- Ga4Al4Sc3 (space group Immm, no. 71): ML-r2SCAN meta-GGA Q_LSP (−ε′/ε″) at 633 nm 0.04
- Rh2HgGa2Sc2Mg12 (space group C2/m, no. 12): ML-r2SCAN meta-GGA Q_LSP (−ε′/ε″) at 633 nm 0.38
- Pt12Ba2P7 (space group P-3, no. 147): ML-r2SCAN meta-GGA Q_LSP (−ε′/ε″) at 633 nm 0.05
- V4In4MoIr5Pt (space group P4/mmm): ML-r2SCAN meta-GGA Q_LSP (−ε′/ε″) at 633 nm 0.03
- YSiGa2 (space group Cmmm, no. 65): ML-r2SCAN meta-GGA Q_LSP (−ε′/ε″) at 633 nm 0.26
- Ga4Al3Rh3 (space group R3m, no. 160): ML-r2SCAN meta-GGA Q_LSP (−ε′/ε″) at 633 nm 0.18
- VZr3 (space group Pmmn, no. 59): ML-r2SCAN meta-GGA Q_LSP (−ε′/ε″) at 633 nm 0.07
- Ga16Rh3Ti4 (space group P4/mmm, no. 123): ML-r2SCAN meta-GGA Q_LSP (−ε′/ε″) at 633 nm 0.01
- CaCu5GeSb3Pt4 (space group P4/mmm, no. 123): ML-r2SCAN meta-GGA Q_LSP (−ε′/ε″) at 633 nm 0.09
- Ru3Fe4Zn3Ti (space group P-42m, no. 111): ML-r2SCAN meta-GGA Q_LSP (−ε′/ε″) at 633 nm 0.02
- Si11Bi5 (space group I422): ML-r2SCAN meta-GGA Q_LSP (−ε′/ε″) at 633 nm 0.03
- Zn4Sr5Ge (space group P4/mmm, no. 123): ML-r2SCAN meta-GGA Q_LSP (−ε′/ε″) at 633 nm 0.64
- YMgZr (space group P63/mmc, no. 194): ML-r2SCAN meta-GGA Q_LSP (−ε′/ε″) at 633 nm 0.17
- CaIrGeCo2 (space group I4mm): ML-r2SCAN meta-GGA Q_LSP (−ε′/ε″) at 633 nm 0.11
- CoNb4Si (space group I422, no. 97): ML-r2SCAN meta-GGA Q_LSP (−ε′/ε″) at 633 nm 0.04
- ZrIrZn2 (space group Cmcm): ML-r2SCAN meta-GGA Q_LSP (−ε′/ε″) at 633 nm 0.03
- NbPdRhLa (space group P-3m1, no. 164): ML-r2SCAN meta-GGA Q_LSP (−ε′/ε″) at 633 nm 0.05
- Pr2NiZn (space group Fm-3m): ML-r2SCAN meta-GGA Q_LSP (−ε′/ε″) at 633 nm 0.01
- Ga3Al4AuBa2 (space group P-4m2, no. 115): ML-r2SCAN meta-GGA Q_LSP (−ε′/ε″) at 633 nm 0.02
- ZnAu6PtSr2 (space group C2/m, no. 12): ML-r2SCAN meta-GGA Q_LSP (−ε′/ε″) at 633 nm 0.20
- Sr2Ir3CuB2 (space group P3m1): ML-r2SCAN meta-GGA Q_LSP (−ε′/ε″) at 633 nm 0.08
- Zn4RhPt3 (space group I4/mmm): ML-r2SCAN meta-GGA Q_LSP (−ε′/ε″) at 633 nm 0.31
- Cr3Ta3N (space group Fd-3m, no. 227): ML-r2SCAN+rVV10 Q_LSP (−ε′/ε″) at 633 nm 0.00
- AlSrP (space group P63/mmc, no. 194): ML-r2SCAN meta-GGA Q_LSP (−ε′/ε″) at 633 nm 0.03
- Pt2Mg2Ac2Ba (space group C2/m, no. 12): ML-r2SCAN meta-GGA Q_LSP (−ε′/ε″) at 633 nm 0.48
- GaBaGe3 (space group I4mm, no. 107): ML-r2SCAN meta-GGA Q_LSP (−ε′/ε″) at 633 nm 0.02
- Ac2Pt4Ge (space group P21/m): ML-r2SCAN meta-GGA Q_LSP (−ε′/ε″) at 633 nm 0.05
- Ga4Pt3PdRh2 (space group P-4m2, no. 115): ML-r2SCAN meta-GGA Q_LSP (−ε′/ε″) at 633 nm 0.16
- Ga9MnLa3O (space group Immm, no. 71): ML-r2SCAN meta-GGA Q_LSP (−ε′/ε″) at 633 nm 0.05
- Mg3IrAu2In3 (space group P-62m): ML-r2SCAN meta-GGA Q_LSP (−ε′/ε″) at 633 nm 0.67
- Pd10Cu15Al6Zr (space group Cm, no. 8): ML-r2SCAN meta-GGA Q_LSP (−ε′/ε″) at 633 nm 0.47
- V15CrFe3Ir18 (space group Cm): ML-r2SCAN meta-GGA Q_LSP (−ε′/ε″) at 633 nm 0.00